All values below are estimates from a machine-learned model of what the named method would give, not calculations or measurements. Some random noise has been added.

Modelling the Mn adatom next to one Sb atom in place of a host S atom in monolayer MoS2 with ML-estimated HSE06, one finds that the neutral-state binding energy is 1.5 eV.
The ML-estimated HSE06 functional places the binding energy (separated minus paired, all defects neutral) for substitutional vanadium on the Be site adjacent to an empty Be lattice site in wurtzite BeO at 7.5 eV.
Turning to a single As atom replacing Be paired with the N-on-O substitution at nearest-neighbour distance in wurtzite BeO, the ML-estimated HSE06 pair stabilization energy (energy saved by combining two neutral defects into a neutral complex) amounts to about 8.3 eV.
The value we adopt for the ML-estimated HSE06 pair binding energy (energy of the isolated neutral defects minus that of the neutral pair) of the first-neighbour pair formed by one Sc atom in an interstitial position and one Na atom in an interstitial position in cubic BN is 3.96 eV.
Question: For the C_Cd substitutional defect and Sc substituting for Cd side by side in zinc-blende CdTe, what is the pair binding strength (energy by which the neutral pair lies below its separate neutral constituents) in ML-estimated HSE06? Answer: 0.6 eV.
The entry for one Ga atom in place of a host W atom in the first coordination shell of the Ti adatom in monolayer WSe2 records the ML-estimated HSE06 pairing energy (isolated neutral defects minus neutral pair, positive if bound) as 3.25 eV.
Checked the ML-estimated HSE06 pairwise binding energy for substitutional P on the O site paired with the F-on-O substitution at nearest-neighbour distance in hafnon, HfSiO4 (remark: all defects neutral) and got about 3.9 eV.
Q: What is the ML-estimated HSE06 binding energy (neutral pair relative to its separate neutral parts, positive if bound) for the Y_B substitutional defect paired with interstitial Ag at nearest-neighbour distance in bulk hexagonal BN? A: 2.1 eV.
Q: What is the ML-estimated HSE06 binding energy (cost of moving the two defects far apart, all species neutral) for La2O3 containing substitutional C on the O site and an extra N atom between lattice sites as nearest neighbours? A: 4.9 eV.
With exchange and correlation described by ML-estimated HSE06, the defect-pair binding energy (all species neutral, positive for attraction) for a complex of a single Li interstitial and an extra Hf atom between lattice sites at nearest-neighbour separation in zinc-blende InP is 0.9 eV.
Property: defect binding energy (pair and separate parts all uncharged, positive means bound); system: Al on the Si sublattice adjacent to Se substituting for N in β-Si3N4; ML-estimated HSE06 value: about 5.5 eV.
The entry for an interstitial Fe atom directly beside a single Si atom replacing O in rutile GeO2 records the ML-estimated HSE06 pair binding strength (energy by which the neutral pair lies below its separate neutral constituents) as 1.94 eV.
What does ML-estimated HSE06 give for the binding energy of In0.5Ga0.5As, with In and Ga in alternate (001) planes (the real alloy is mostly random) with interstitial Nb sitting right next to O at an interstitial site (remark: all defects neutral)? 1.1 eV.
The ML-estimated HSE06 pair binding energy (energy of the isolated neutral defects minus that of the neutral pair) for a single Re atom replacing N in the first coordination shell of Cu occupying one N site in Si2N2O is 1.3 eV.
